Machine-learning estimates, not calculations

ML-HSE06 gives a C_O substitution beside an Ag atom occupying a Hf site in monoclinic HfO2 (remark: shallow levels aren't counted) a transition level for +4/+3 relative to the VBM of 1.25 eV.